- BaHfSeS₂ (#4): ML-r2SCAN+rVV10 CBM effective mass 0.4 m_0
- Li₃Ca₂ScTi₃Se₁₀ (#5): ML-r²SCAN CBM effective mass 1.5 m_0
- Bi₃TiSbO₉ (#33): ML-r²SCAN CBM effective mass 1.3 m_0
- Li₃SbSe₃ (#161): ML-r²SCAN CBM effective mass 0.6 m_0
- RbCl3 (Pnma): ML-r2SCAN+rVV10 CBM effective mass 8 m_0
- Mo₁₀H₁₆ZnN₆TiO₂ (#15): ML-r2SCAN+rVV10 CBM effective mass 3 m_0
- Tl₂Ti(PO₃)₆ (#148): ML-r²SCAN CBM effective mass 14 m_0
- Ca₂Mn₂Ge₄O₁₁(OH)₄·2H₂O (#5): ML-r2SCAN+U CBM effective mass 8 m_0
- CaAu₂CrS₄ (#164): ML-r²SCAN CBM effective mass 0.8 m_0
- ordered Rb₀.₅Li₀.₅Br₂ (#62): ML-r2SCAN+rVV10 CBM effective mass 1.9 m_0
- RbKNa2S2 (P4mm): ML-r²SCAN CBM effective mass 0.3 m_0
- Ti₄Al₂V₃CuO₁₉ (#2): ML-r²SCAN CBM effective mass 8 m_0
- ZrTiPo₂Se₄S₄ (#19): ML-r2SCAN+rVV10 CBM effective mass 1.0 m_0
- Cd₈Ga₈Cl₅F₃₅ (#147): ML-r2SCAN+U CBM effective mass 0.5 m_0
- RbGdSeS (#20): ML-r2SCAN+rVV10, without spin-orbit coupling, over all directions CBM effective mass 0.7 m_0
- NaSb4F13 (I4/m): ML-r2SCAN+rVV10 CBM effective mass 1.8 m_0
- Zn₂SiS₄ (#5): ML-r²SCAN CBM effective mass 0.4 m_0
- HfSiIr₄Se₁₀ (#62): ML-r²SCAN CBM effective mass 1.0 m_0
- TlLaP2S6 (P21/c): ML-r2SCAN+rVV10 CBM effective mass 4 m_0
- CdP₄ (#14): ML-r2SCAN+rVV10 CBM effective mass 0.5 m_0
- C₁₅H₁₅NO₄S (#2): ML-r2SCAN+rVV10 CBM effective mass 8 m_0
- Mg₂Nb₂Zn₂CuO₁₀ (#3): ML-r²SCAN CBM effective mass 9 m_0
- Ba₈Hf₃Ta₄O₂₄ (#65): ML-r²SCAN CBM effective mass 0.8 m_0
- Li₂Mn₃I₇Cl (#14): ML-r2SCAN+U+rVV10 CBM effective mass 3 m_0
- FrLi2Mg2AgSe4 (R-3): ML-r2SCAN+rVV10 CBM effective mass 0.26 m_0
- RbDyAs4O12 (C2/c): ML-r²SCAN CBM effective mass 0.5 m_0
- GaBSeS (C2): ML-r²SCAN CBM effective mass 0.5 m_0
- CsCu(OH)₃·3H₂O (#2): ML-r2SCAN+rVV10 CBM effective mass 28 m_0
- C₁₈H₁₂F₄I₂N₂ (#2): ML-r2SCAN+rVV10 CBM effective mass 5 m_0
- Ca₉Mn₆Ga₁₀F₄₀ (#141): ML-r2SCAN+rVV10 CBM effective mass 1.3 m_0
- Li₃(CO₃)F (#167): ML-r²SCAN CBM effective mass 0.9 m_0
- YPdF₆ (#2): ML-r²SCAN CBM effective mass 9 m_0